Values estimated by a neural network for materials that may not exist.

glassy As25Ge19Se18S38 by an ML model of a learned potential => ρ_mass 3.37 g/cm^3
glassy Si0.83Y0.17O1.08N0.556 by an ML model of a learned potential => ρ_mass 3.07 g/cm^3
glassy As23Ge25Te44Se8 by an ML model of a learned potential => ρ_mass 5.06 g/cm^3
amorphous Al61As39 oxynitride with 19% N by an ML model of a learned potential => ρ_mass 3.51 g/cm^3
amorphous As62Zr25Sc13 oxide by an ML model of a learned potential => ρ_mass 3.97 g/cm^3
glassy Sb61Se39 by an ML model of a learned potential => ρ_mass 5.69 g/cm^3
amorphous Sc39Al38As12La11 oxide by an ML model of a learned potential => ρ_mass 3.94 g/cm^3
glassy As23Sb5Te65Se7 by an ML model of a learned potential => ρ_mass 5.55 g/cm^3
glassy Si0.59Al0.35La0.06O1.396N0.266 by an ML model of a learned potential => ρ_mass 2.87 g/cm^3
glassy 44.9Al2O3–34.8SrO–20.3SiO2 (mol%) by an ML model of a learned potential => ρ_mass 3.20 g/cm^3
glassy As25Ge9Se38Si28 by an ML model of a learned potential => ρ_mass 3.68 g/cm^3
amorphous Ge23Si16Sb6Se55 by an ML model of a learned potential => ρ_mass 4.04 g/cm^3
glassy As31S53Te16 by an ML model of a learned potential => ρ_mass 3.53 g/cm^3
glassy Sb10Ge5Si4Se81 by an ML model of a learned potential => ρ_mass 4.27 g/cm^3
glassy Si0.65Al0.35O1.26N0.376 by an ML model of a learned potential => ρ_mass 2.62 g/cm^3
amorphous Sb74Ta26 oxynitride with 32% N by an ML model of a learned potential => ρ_mass 5.83 g/cm^3